ML-r²SCAN predicts that MgScAlS4 (Imma) has a ΔE(VB1–VB2) of 0.004 eV.

ML-r²SCAN predicts that SGa2As2O7 (R32) has a ΔE(VB1–VB2) of 0.006 eV.

ML-r²SCAN predicts that CsAsO3 (Pnma) has a ΔE(VB1–VB2) of 0.000 eV.

ML-r2SCAN+rVV10 predicts that CdZnAsI (R3m) has a ΔE(VB1–VB2) of 0.000 eV.